| Crystal | Symmetry | Case | Theory | Ionization potential [eV] |
|---|---|---|---|---|
| Cs2BaPa2O7 | I4/mmm | (101) surface, from the bulk band edges | ML-DFT (r2SCAN) | 4.11 |